Al2Ge2O7 (C2/c), Mg substituting for Al
functional: ML-r²SCAN with HSE06 band edges
remark: further charges may be stable
transition level above valence band (0/-1): 1.79 eV

Na3SbO3 (I-43m), Cl substituting for O
functional: ML-r²SCAN with HSE06 band edges
remark: further charges may be stable
transition level above valence band (0/-1): 2.90 eV

CaGeO3 (P-1), N substituting for O
functional: ML-hybrid DFT (HSE06)
remark: further charges may be stable
transition level above valence band (0/-1): 2.37 eV

CdAlSbTe (R3m), Co substituting for Al
functional: ML-hybrid DFT (HSE06)
remark: further charges may be stable
transition level above valence band (0/-1): 0.14 eV

Li2CN2 (I4/mmm), vacant Li site
functional: ML-r²SCAN with HSE06 band edges
remark: further charges may be stable
transition level above valence band (0/-1): 1.29 eV

ZnAs (Pbca), C on As's site
functional: ML-DD-RSH-CAM
remark: further charges may be stable
transition level above valence band (0/-1): 0.00 eV

SnS2 (P-3m1), In substituting for Sn
functional: ML-DD-RSH-CAM
remark: further charges may be stable
transition level above valence band (0/-1): 0.86 eV

Sr3SnO (P63/mmc), Sn on Sr's site
functional: ML-r²SCAN with HSE06 band edges
remark: further charges may be stable
transition level above valence band (0/-1): 0.48 eV

BaCuScTe2Se (Cmcm), Rb substituting for Ba
functional: ML-hybrid DFT (HSE06)
remark: further charges may be stable
transition level above valence band (0/-1): 0.00 eV

NaPbB5O9 (P21/c), Tl on Pb's site
functional: ML-hybrid DFT (HSE06)
remark: further charges may be stable
transition level above valence band (0/-1): 1.86 eV

MoN2 (R3m), N on the Mo site
functional: ML-r²SCAN+rVV10 with HSE06 band edges
remark: further charges may be stable
transition level above valence band (0/-1): 0.65 eV

ordered Mg0.25Cd0.75S (P-43m), As substituting for S
functional: ML-r²SCAN+rVV10 with HSE06 band edges
remark: further charges may be stable
transition level above valence band (0/-1): 1.37 eV

Li2NiO2 (Cmc2_1), vacant O site
functional: ML-DD-RSH-CAM
remark: further charges may be stable
transition level above valence band (0/-1): 4.29 eV

Na3PbF7 (Cm), Al substituting for Pb
functional: ML-DD-RSH-CAM
remark: further charges may be stable
transition level above valence band (0/-1): 4.61 eV

As4S4 (P2_1/c), Br substituting for S
functional: ML-hybrid DFT (HSE06)
remark: further charges may be stable
transition level above valence band (0/-1): 1.63 eV

Cs5TiZnF11 (P2_1), vacant Cs site
functional: ML-hybrid DFT (HSE06)
remark: further charges may be stable
transition level above valence band (0/-1): 1.11 eV

BaBe(CO3)2 (Pmc2_1), N substituting for O
functional: ML-r²SCAN with HSE06 band edges
remark: further charges may be stable
transition level above valence band (0/-1): 2.87 eV

Cu6SnWS8 (F-43m), Nb substituting for Sn
functional: ML-r²SCAN with HSE06 band edges
remark: further charges may be stable
transition level above valence band (0/-1): 1.62 eV

ScAlTeO6 (P-31c), Hf substituting for Al
functional: ML-hybrid DFT (HSE06)
remark: further charges may be stable
transition level above valence band (0/-1): 4.39 eV

TlGa3Cu8B4S16 (C2), B on the Cu site
functional: ML-hybrid DFT (HSE06)
remark: further charges may be stable
transition level above valence band (0/-1): 1.64 eV

Ni3VSe4 (P-43m), Ni self-interstitial
functional: ML-hybrid DFT (HSE06)
remark: further charges may be stable
transition level above valence band (0/-1): 1.30 eV

RuGe (P2_13), Al substituting for Ge
functional: ML-r²SCAN with HSE06 band edges
remark: further charges may be stable
transition level above valence band (0/-1): 0.00 eV

Mg2Cd2TeS3 (C2), Sb on Te's site
functional: ML-r²SCAN+rVV10 with HSE06 band edges
remark: further charges may be stable
transition level above valence band (0/-1): 1.43 eV

InAs (F-43m), As self-interstitial
functional: ML-hybrid DFT (HSE06)
remark: further charges may be stable
transition level above valence band (0/-1): 0.71 eV